Estimates, from a fitted model

ML-estimated bandgap [eV]
K3Eu(FeO3)2 (Pnnm, no. 58) = 2.16
Sr0.95Ti0.99Cu0.01O3 = 3.18
K2In3Ca0.1Cu0.9Se6 = 1.70
Li0.3K0.7MgN = 2.39
K2Zn0.94Mn0.06Te2 = 2.62
Cu2ZnSn0.48Ge0.52S4 = 1.78
Ge0.2Ti0.8O2 = 3.12
InMnPO = 0.85
Ag2ZnSn0.87Si0.13Te4 = 0.84
KIn0.84Al0.16S2 = 3.09
KAl0.1Te1.9O6 (Fd-3m) = 1.76
Rb7GeS5I = 2.84
Si3Ge2Te6S2 = 1.32
Cs0.98Rb0.02SmGeSe4 = 2.25
Cu0.15Ba2.85AlIr2O8.5 = 0.54
Zn2Sb2Cd (P-3m1) = 0.20
La0.97Lu0.03Cl3 = 6.87
B5CaNaO9 = 5.41
Na2MgSn2Se6 = 2.17
ZnSnAs1.84Sb0.16 = 0.62
SrTiSi0.92Ge0.08O5 = 3.57
K5PdSb1.9Ge0.1 = 1.02
Sr3Ga3P5 = 1.43
Na15Sb4Se16Cl3 = 2.12
Ge0.12Pb0.9Se0.88S0.1 = 0.32
Ge4RuP4 = 1.46
SnH5MgI0.75Br2.25N2 = 3.03
Ba3Se3BrS8 = 2.33
CeH9PtC4O9 = 3.56
BaSe0.06S1.94 = 2.57
Mo0.9Sb0.1S2 = 1.69
Ca2Mg3H10 = 3.95